Estimates, from a fitted model

The ML-estimated band gap associated with AgIn2PS2 is 1.39 electron-volts.
Product: Pr(GaSe2)3
ML-estimated band gap E_g: 1.85 electronvolts
Slide 4: orthorhombic Ba₀.₂₇Ca₀.₇₃Si₂ [#62] at a glance
ML-estimated band-gap energy: 0.08 eV
Just to confirm, the room-temperature ML-estimated bandgap of Nb₄Er₂Sr₃O₁₆ is 4.24 electronvolts.
yeah SrTi₀.₇Zr₀.₃O₃ has an ML-estimated band gap of 3.21 eV
Answer: the room-temperature ML-estimated bandgap of Sn₀.₅Ca₀.₅Se is 1.09 eV.
The ML-estimated fundamental band gap of Mo₂Eu₃K₇Cl₂₁ equals 2.38 eV.